Learned estimates of DFT results

[ML-DFT (r2SCAN)] triclinic Bi3Sr5BaF21 (No. 2): static permittivity = 13
[ML-DFT (r2SCAN)] CsRbNa2TiO4 (Ima2): static permittivity = 8
[ML-DFT (r2SCAN)] K6Na2TiZn2O8 (I-4): static permittivity = 9
[ML-DFT (r2SCAN)] monoclinic MoMgO4 (No. 12): static permittivity = 7
[ML-r²SCAN and r²SCAN+rVV10] triclinic MnHoPS (No. 1): static permittivity = 18
[ML-r²SCAN+U and HSE06] orthorhombic VMnLiO4 (No. 62): static permittivity = 13
[ML-r²SCAN+rVV10] cubic Sc2CaS4 (No. 227): static permittivity = 14
[ML-r²SCAN and HSE06] tetragonal YLaS2F2 (No. 99): static permittivity = 16
[ML-DFT (r2SCAN)] monoclinic PN2H (No. 13): static permittivity = 6.4
[ML-DFT (r2SCAN)] tetragonal Al3AgAs2Se2 (No. 115): static permittivity = 9
[ML-r²SCAN+U and HSE06] monoclinic VO4Se (No. 14): static permittivity = 9
[ML-DFT-PBEsol] double perovskite OsScCa2O6: static permittivity = 24